Machine-learning estimates for materials that may not exist

## CsZn2F5 (space group Pm)
ML-DFT (r2SCAN) results
highest longitudinal phonon frequency at gamma: 520 cm-1